Estimates, from a fitted model

# ML-estimated Debye temperature Θ_D [kelvins]; ML-estimated enthalpy of formation [eV/at.]; ML-estimated thermal conductivity [W m⁻¹ K⁻¹]; ML-estimated bulk modulus [GPa]; ML-estimated volume per atom [Å³]
IrAlMn: 361 -0.59 15.0 170 14.17
LiSb: 217 -0.44 6.8 29 22.5
Ta0.7Gd0.3: 188 0.01 10.3 100 21.9
EuSiO3: 423 -3.36 4.14 90 14.25
Ag2NiIn3: 215 -0.12 44.5 80 19.18
Zr2Ni0.38Fe0.62: 238 -0.26 7.0 100 18.87
ZnFe0.2Bi1.8O4: 268 -1.42 1.52 70 14.85
La0.2Ce0.8In2Au: 199 -0.62 9.9 76 24.1
TiLuGe2: 338 -0.78 14.5 110 18.28
Zr1.9Ni2Sn1.1: 359 -0.65 14.1 150 17.11
Sc2Ir2O7: 448 -2.26 6.7 220 10.87
Dy2Mn3Au9As7: 172 -0.40 1.90 100 18.96
PrAl2Cu: 359 -0.47 20.4 80 19.45
PtBaO3: 259 -1.79 4.04 90 14.78
Cd0.92Sr0.08H2O2: 320 -1.21 3.54 46 10.03
TiHoHf: 218 -0.07 11.9 71 23.6
Li2ErSn: 283 -0.57 18.6 52 19.64
BiRb: 111 -0.44 0.86 15 43.5
TaTe1.11S0.89: 172 -0.77 5.00 49 23.3
Ca3SbP: 326 -1.25 2.03 45 28.4
Re0.9Ir0.1: 411 -0.13 37.0 380 14.58
SmSiIr: 246 -1.04 9.8 140 19.25
Mg2AlW5: 328 0.04 17.8 190 16.37
Nb0.72Zr0.28 (Im-3m): 226 -0.06 19.8 140 19.45